Calculated results with some random noise added

| formula | space group | system | method | result |
|---|---|---|---|---|
| polar orthorhombic HfO2 | - | complex of substitutional Sc on the Hf sublattice and the O vacancy | approximate HSE06 | binding energy associated with Sc_Hf(-1) + v_O(-2) → Sc_Hf–v_O(-3) -0.35 eV |
| silicon | - | first-neighbour pair formed by Sb substituting for Si and the Bi_Si substitutional defect | approximate HSE06 | binding energy for Bi_Si(0) + Sb_Si(+1) + e⁻ → Bi_Si–Sb_Si(0) 0.61 eV |
| 4H-SiC | P63mc | P on Si's site next to Ti on Si's site | approximate HSE06 | binding energy evaluated at the conduction band's bottom 0.66 eV |